Source of all values: a machine-learned model estimating the named method's output, not calculations or measurements. Some random noise has been added.

Property: interfacial segregation energy (energy at the preferred interface site, taking the semiconductor interior as zero); system: an extra Fe atom between lattice sites at the buried interface of TaGe₂-covered Si(110) (remark: an idealized interface); ML-r2SCAN meta-GGA value: -2.9 eV.
Applied to the RhSi/Si(001) heterointerface hosting one Sc atom in an interstitial position (remark: an idealized interface), ML-r2SCAN meta-GGA gives the bulk-to-interface segregation energy as -3.1 eV.
At the ML-r2SCAN meta-GGA level, the interface segregation energy for interstitial Co at the interface of SiGe(110) with an overlayer of Cu (remark: an idealized interface) is about -1.4 eV.
The dopant segregation energy (best interface site relative to the semiconductor interior, negative if the interface is preferred) obtained with ML-r2SCAN meta-GGA for one Sn atom in place of a host Si atom placed at the Hf₃Si₂ (U3Si2 type)-on-Si(001) interface (remark: an idealized interface) is -0.5 eV.
Question: For the Li_i defect where Au (fcc) meets Si(001) (remark: an idealized interface), what is the interface segregation energy (referenced to the dopant inside the semiconductor, negative if the best interface site attracts it) in ML-r2SCAN meta-GGA? Answer: -1.3 eV.
Using ML-r2SCAN meta-GGA, we find that the energy of segregation (dopant at the optimal interface site minus dopant in the semiconductor) for an extra Cr atom between lattice sites sitting between the TiCr₂ film and the Si(111) surface (remark: an idealized interface) is -2.6 eV.
Here the energy of segregation (dopant at the optimal interface site minus dopant in the semiconductor) for a single O interstitial at the plane of contact between Er and Si(110) (remark: an idealized interface) is given by ML-r2SCAN meta-GGA as -3.4 eV.
Checked the ML-r2SCAN meta-GGA interfacial segregation energy for N on a host lattice site in the interfacial region of Ca₅Ge₃/Si(110) (remark: an idealized interface) and got -3.0 eV.
Based on ML-r2SCAN meta-GGA, the segregation energy for La₄Rh₃ (relaxed from COD 1541074) on Si(111) with the B-on-Si substitution at the interface (remark: an idealized interface) is estimated at -0.49 eV.
The segregation energy per dopant atom for an extra Al atom between lattice sites in the interfacial region of TaAl₃/Ge(110) (remark: an idealized interface), according to ML-r2SCAN meta-GGA, is -2.0 eV.
Checked the ML-r2SCAN meta-GGA segregation energy per atom (most stable interface position minus a position inside the semiconductor) for one Si atom in place of a host Ge atom at the boundary between Ge(111) and a film of WNi₄ (remark: an idealized interface) and got about -0.8 eV.
Density functional theory with ML-r2SCAN meta-GGA puts the best-site segregation energy (interface minus semiconductor interior) for Be occupying one Si site at the interface that Si(001) forms with amorphous La₂O₃ (remark: an idealized interface; a learned potential made the glass) at -1.14 eV.
Method: ML-r2SCAN meta-GGA; property: segregation energy (best interface site versus semiconductor bulk, negative values favour pile-up); structure: interstitial Cr placed at the Mo₃Ge-on-Ge(110) interface (remark: an idealized interface); value: about -2.6 eV.
The table lists the ML-r2SCAN meta-GGA interface segregation energy (lowest-energy interface site minus semiconductor bulk site) for one B atom in place of a host Si atom at the boundary between Si(001) and a film of amorphous Zr₀.₉Al₀.₁O₁.₉₅ (remark: an idealized interface; a learned potential made the glass) as about -0.6 eV.
